# ML estimates for real and hypothetical materials

- amorphous Si24Se50S26: ML-DFT-r2SCAN (remark: a learned potential made the glass) low-frequency dielectric constant 5.45
- a-Al32C26O17H25 (at.%, mass density 2.176 g cm⁻³): ML-r2SCAN+rVV10 (remark: a learned potential made the glass) tensile modulus 160 GPa
- monoclinic PtIr6(11-1) surface (space group C2/c, #15): ML-DFT-r2SCAN E_surf 2.75 J/m^2
- CsMg2B3C2N6 (space group C2/m): ML-DFT-r2SCAN static dielectric constant ε_0 6.6
- monoclinic As2Rb2Te (space group C2/m, #12), V_Rb, in the growth that favours it most: ML-r2SCAN+rVV10 with HSE06 band edges (remark: further charges may be stable) midgap formation energy 0.77 eV
- cubic AcBS2O9 (space group P2_13, #198): ML-r2SCAN+rVV10 effective mass of electrons 0.56 m_0
- interface of InGaAs (In content 50%) with AlGaSb (Al content 68.75%), pseudomorphic on InP(001): ML-HSE06 with spin–orbit coupling (remark: this method failed a lab check) conduction band offset of the second layer with respect to the first layer 0.86 eV
- orthorhombic NdCSn (space group Cmcm, #63), neutral V_Sn, Sn-rich: ML-DFT-r2SCAN formation energy 1.40 eV